Within ML-HSE06, Ac2MnZnCrSb2O12 (#12) is found to have an electronic contribution to the dielectric constant of 4.00. MgZrNi2Bi2 (#2) was studied in ML-HSE06, on the structure from r²SCANh, where its ε∞ (HSE06) equals 22.5. Within ML-r²SCAN and r²SCAN+rVV10, Y3GaS6 (#36) is found to have an electronic contribution to the dielectric constant of 5.92. CsK2ReO5 (#1) was studied in ML-r²SCAN0, where its electronic contribution to the dielectric constant equals 2.54. Cu3In2GaO6 (#193) was studied in ML-HSE06, where its electronic contribution to the dielectric constant equals 4.48. MgCdS2 (#115) was studied in ML-HSEsol, where its electronic contribution to the dielectric constant equals 4.44. Within ML-r2SCAN, Ti2Fe3As2 (#160) is found to have an electronic contribution to the dielectric constant of 26.9. Within ML-r²SCAN and HSE06, SbO2F (#139) is found to have an electronic contribution to the dielectric constant of 3.23.